CrNi2Sb (Ama2); ML-r²SCAN; plasma energy: 2.48 eV
C30H38S12 (P-1); ML-HSE06; electronic part of the relative permittivity (ε_el): 3.42
amorphous Al79Ta21 oxide; ML-r2SCAN+rVV10 (remark: a learned potential made the glass); tensile modulus: 145 GPa
InGaN2 (Pmc21), pair of Ga_In and In_Ga antisite defects, charge: 0; ML-r²SCAN; formation energy of a pair of neighbouring anti-site defects: -0.11 eV
LiSrB3S6 (Cc); ML-HSE06; predicted band gap E_g: 3.86 eV
Rb6Na5Sr10Li9F40 (P-1); ML-r²SCAN; static relative permittivity: 8.2
MgMoN2(10-10)/RbDyO2(10-11); ML-r2SCAN+rVV10 (remark: this method failed a lab check); work of separation (WoS): 0.89 J/m^2
Tb3Si2O8I (C2/c), (20-1) surface, from the bulk band edges; ML-HSE06 (remark: 4f levels left out); ionization energy: 7.29 eV
Bi2MgGeO6 (R-3); ML-r²SCAN; κ_L (avg., isotopically pure, 300 K, r2SCAN-BTE): 2.65 W/(m·K)
Ir3V–a-SiO2 interface; ML-r²SCAN (remark: a learned potential made the glass; this method failed a lab check); effective work function: 4.67 eV
NpN (P-6m2), (0001) surface; ML-r²SCAN; surface energy per unit area: 1.69 J/m^2
(20-1) ZnGeAsP surface (Cc); ML-r2SCAN+rVV10; surface energy per unit area: 0.96 J/m^2
amorphous Zr66Si22Nb12 oxide; ML-r²SCAN (remark: a learned potential made the glass); static relative permittivity ε_r: 17.7
FrTeOF3 (P42/n); ML-r²SCAN; effective mass of a hole (m*_h): 5.0 m_e
crystalline HfTi–a-Al2O3 interface; ML-r²SCAN (remark: a learned potential made the glass; this method failed a lab check); effective work function: 3.60 eV
WSi2N4 monolayer contacted by RuO2(110); ML-r2SCAN+rVV10 with HSE06 band edges (remark: this method failed a lab check); n-SBH: 2.06 eV
C10H7ClN4O7 (P-1), (1-10) surface; ML-r²SCAN; surface energy per unit area: 0.09 J/m^2
Dy5Be5Sb2Se3S5 (P-1); ML-r²SCAN; static relative permittivity: 15.6
Zn5Cd5Te8Se2 (P21/c); ML-HSE06; electronic part of the relative permittivity (ε_el): 7.04
SiIrPO (P4/nmm); ML-HSE06; predicted band gap E_g: 0.00 eV
BaMg3O4 (Pmn21); ML-r2SCANh; predicted band gap E_g: 4.51 eV
BiAgP2Se6 (R-3); ML-HSE06, on the structure from r2SCAN+rVV10; electronic contribution to the relative permittivity at the HSE06 level: 8.3
WO3(001) with a β-W(110) overlayer; ML-r2SCAN+rVV10 with HSE06 band edges (remark: this method failed a lab check); n-SBH: -0.88 eV
Co(0001)/BaF2(111) interface; ML-r2SCAN+rVV10 with HSE06 band edges; n-SBH: 3.29 eV